# Learned estimates of DFT results for real and hypothetical materials (not simulated directly)

Task: estimate the ML-r2SCAN+rVV10 and r2SCAN result for ZnAl2S2Se2 in P1.
Answer: maximum thickness-mode electromechanical coupling coefficient k_t² 0.35 %

Task: estimate the ML-r2SCAN meta-GGA result for MnBaCoH6 in F-43m.
Answer: maximum thickness-mode electromechanical coupling coefficient k_t² 1.35 %

Task: estimate the ML-r2SCAN meta-GGA result for MgNiGeO4 in P4122.
Answer: maximum thickness-mode electromechanical coupling coefficient k_t² 0.00 %

Task: estimate the ML-r2SCAN meta-GGA result for ZnBiO2F in P4mm, #99.
Answer: maximum thickness-mode electromechanical coupling coefficient k_t² 23.76 %

Task: estimate the ML-r2SCAN meta-GGA result for La4Cu7Si2OsO14 in P1, #1.
Answer: maximum thickness-mode electromechanical coupling coefficient k_t² 2.02 %

Task: estimate the ML-r2SCAN meta-GGA result for Ca2SrO3 in Cmc21.
Answer: maximum thickness-mode electromechanical coupling coefficient k_t² 16.21 %

Task: estimate the ML-r2SCAN meta-GGA result for Fe2S3 in Pna21.
Answer: maximum thickness-mode electromechanical coupling coefficient k_t² 0.28 %

Q: What does ML-r2SCAN meta-GGA give for Al2SeTe2 in I41md?
A: The maximum thickness-mode electromechanical coupling coefficient k_t² is 0.38 %.

Q: What does ML-r2SCAN meta-GGA give for BeAs2 in I4122, #98?
A: The maximum thickness-mode electromechanical coupling coefficient k_t² is 0.00 %.

Q: What does ML-r2SCAN meta-GGA give for Au2O3 in Pna21, #33?
A: The maximum thickness-mode electromechanical coupling coefficient k_t² is 0.90 %.

Task: estimate the ML-r2SCAN meta-GGA result for Y2UO6 in Pca21.
Answer: maximum thickness-mode electromechanical coupling coefficient k_t² 1.49 %

Q: What does ML-r2SCAN meta-GGA give for Li3In2GaS6 in Cc?
A: The maximum thickness-mode electromechanical coupling coefficient k_t² is 1.48 %.

Task: estimate the ML-r2SCAN+rVV10 and r2SCAN result for HgCs6Se4 in P63mc, #186.
Answer: maximum thickness-mode electromechanical coupling coefficient k_t² 8.78 %

Task: estimate the ML-r2SCAN meta-GGA result for BaHSi2B2O8F in P1.
Answer: maximum thickness-mode electromechanical coupling coefficient k_t² 4.08 %

Q: What does ML-r2SCAN meta-GGA give for GaBaON in Pmc21, #26?
A: The maximum thickness-mode electromechanical coupling coefficient k_t² is 0.62 %.

Task: estimate the ML-r2SCAN+U and HSE06 result for MgNa4O3 in Cc, #9.
Answer: maximum thickness-mode electromechanical coupling coefficient k_t² 3.69 %

Q: What does ML-r2SCAN meta-GGA give for Zn2SeS in P-4m2, #115?
A: The maximum thickness-mode electromechanical coupling coefficient k_t² is 0.01 %.

Task: estimate the ML-r2SCAN+rVV10 and r2SCAN result for Ag2PrAlSe4 in I-4.
Answer: maximum thickness-mode electromechanical coupling coefficient k_t² 1.59 %

Q: What does ML-r2SCAN+U and HSE06 give for Sr2TiO6 in Cm, #8?
A: The maximum thickness-mode electromechanical coupling coefficient k_t² is 2.78 %.

Q: What does ML-r2SCAN+rVV10 and r2SCAN give for IrSeF in P3m1, #156?
A: The maximum thickness-mode electromechanical coupling coefficient k_t² is 2.31 %.

Q: What does ML-r2SCAN meta-GGA give for Ca7Cl2F12 in P-6, #174?
A: The maximum thickness-mode electromechanical coupling coefficient k_t² is 0.91 %.

Q: What does ML-r2SCAN meta-GGA give for NaY3Ag2Hg6Se12 in P1?
A: The maximum thickness-mode electromechanical coupling coefficient k_t² is 1.42 %.

Task: estimate the ML-r2SCAN+rVV10 and r2SCAN result for LiLu2AgMg8S12 in P1.
Answer: maximum thickness-mode electromechanical coupling coefficient k_t² 1.34 %

Task: estimate the ML-r2SCAN and HSE06 result for PO3 in Imm2, #44.
Answer: maximum thickness-mode electromechanical coupling coefficient k_t² 6.03 %